Predictions of a model fitted to DFT for real and hypothetical materials:

Compound & Space group & Functional & Remark & Result \\
\hline
P-6m2 WC(10-10) on P63/mmc ScAl3C3(0001) & - & ML-r2SCAN+rVV10 & this method failed a lab check & work of separation W$_{sep}$ 1.91 J/m² \\
Bi1 Ga3 Rh1 Sb1 Si1 & P3m1, #156 & ML-r2SCAN+D4 & - & bulk modulus K 69 GPa \\